Surrogate-model predictions for real and hypothetical materials (not first-principles results):

According to ML-r2SCAN meta-GGA, rhombohedral Ta₃Au₂C₂ (tantalum gold carbide) (R3̄m, no. 166) has a G-modulus of 86 GPa.